Surrogate-model predictions

## CdTe (cadmium telluride), V<sub>Cd</sub>-mediated Mn<sub>Cd</sub> diffusion, charge state -2
estimated HSE06 results
migration barrier: 1.23 eV